# Learned estimates of DFT results for known or invented materials

BaTi₂Al₂ (I4/mmm)
functional: ML-r²SCAN
real part of the dielectric function at 633 nm: 1.2